Estimates for ideal, clean interfaces

* P63/mmc Mo2GaC(10-10) on Fd-3m TiW(100) [bcc (100)]: surrogate r²SCAN+rVV10 ideal work of separation 4.24 J m-2
* NbPd₃(101) on SbI₃(011̄2): surrogate r²SCAN+rVV10 (remark: this method failed a lab check: work of separation) ideal work of separation 2.45 J m-2